compound & symmetry & system & functional & remark & result \\
\hline
orthorhombic Cs$_2$Cr$_3$Te$_4$(131) surface & Fmm2, orthorhombic & from the bulk band edges & ML-r²SCAN+rVV10 & - & ionization potential (IP) 3.98 eV \\
ScAsSe$_4$ homobilayer & - & - & ML-r²SCAN+rVV10 & this method failed a lab check & work of adhesion (W$_{ad}$) 0.272 J/m² \\
monoclinic TmCuW$_2$O$_8$ & P2/c, monoclinic & - & ML-r2SCAN & - & electronic contribution to the dielectric constant 6.19 \\
Ga$_2$AsP(001) with a Ta$_2$Ni overlayer & - & - & ML-r²SCAN with HSE06 band edges & this method failed a lab check & electron injection barrier 1.05 eV \\
triclinic MnSnW$_2$Se$_4$S$_4$ & P1, triclinic & - & ML-rev-vdW-DF2 & - & enthalpy of formation -0.55 eV/atom \\
Se-Ge-Te-Si glass (22 at.% Ge, 20 at.% Te and 14 at.% Si, balance Se) & - & - & an ML model of a learned potential & - & volumetric mass density 4.12 g/cm³ \\
tetragonal CaMn$_5$AlGa$_3$Co$_8$ & I-4m2, tetragonal & - & ML-r2SCAN & - & predicted energy gap 0.00 eV \\
triclinic yttrium heptatantalate & P1, triclinic & temperature: 300 & ML-r2SCAN & - & isotope-pure κ$_{ph}$ at T = 300 K, averaged over directions (BTE, r2SCAN) 3.6 W/(m·K) \\